Estimates for ideal, clean interfaces

formula  functional  work of separation W_sep [J/m²]
Co₂Si(101) (Pnma) deposited on Ti₅Se₄(110) (I4/m)  estimated r²SCAN+rVV10  2.43